ML-r2SCAN+rVV10 gives amorphous Si74Ti22B4 oxide (remark: a learned potential made the glass) a density of 2.42 g/cm³.
ML-r2SCAN+rVV10 predicts that amorphous CaSiLaOx (Ca:Si:La = 53:30:17) (remark: a learned potential made the glass) has a density of 3.63 g/cm³.